formula, symmetry, method, result
orthorhombic SrMg2Zn6In4Ir3, "Pmm2, #25", ML-r2SCAN meta-GGA, Drude plasma energy ħΩ_p 4.0 eV
tetragonal Rh3Pt12Bi, "P4/mmm, #123", ML-r2SCAN meta-GGA, Drude plasma energy ħΩ_p 3.8 eV
HfZn2Al, P4/mmm, "ML-r²SCAN, from the Fermi surface", mean free-carrier plasma frequency ω_pl 5.4 eV
Li2MgSc18Zn16In3, R-3m, ML-r2SCAN meta-GGA, Drude plasma energy ħΩ_p 2.6 eV
SrTiGa2NiAs, Pnma, ML-r2SCAN meta-GGA, Drude plasma energy ħΩ_p 2.4 eV
hexagonal Mo2TiGa3, "P6_3/mmc, #194", ML-r2SCAN meta-GGA, Drude plasma energy ħΩ_p 3.1 eV
tetragonal Y4Al12Rh15, "I4/mmm, #139", ML-r2SCAN meta-GGA, Drude plasma energy ħΩ_p 3.3 eV
Y3Zn2Ni6Ag, P63/mmc, ML-r2SCAN meta-GGA, Drude plasma energy ħΩ_p 3.0 eV
orthorhombic Ti2PdCu, "Pmma, #51", ML-r2SCAN meta-GGA, Drude plasma energy ħΩ_p 3.8 eV
EuCu2Si2, I4/mmm, ML-r2SCAN meta-GGA, Drude plasma energy ħΩ_p 4.4 eV
monoclinic Sc3Mn2Si13Mo3, "C2/m, #12", ML-r2SCAN meta-GGA, Drude plasma energy ħΩ_p 1.8 eV
monoclinic Ni4Al3P, "Cm, #8", ML-r2SCAN meta-GGA, Drude plasma energy ħΩ_p 4.6 eV
SrPd2Hf, Pnma, ML-r2SCAN meta-GGA, Drude plasma energy ħΩ_p 2.7 eV
orthorhombic SrCuIn2, "Cmcm, #63", "ML-r²SCAN, from the Fermi surface", mean free-carrier plasma frequency ω_pl 4.4 eV
tetragonal AlSn4, "P4/nbm, #125", ML-r2SCAN meta-GGA, Drude plasma energy ħΩ_p 7.0 eV
ZrSnPd3Pt7, R-3, ML-r2SCAN meta-GGA, Drude plasma energy ħΩ_p 3.0 eV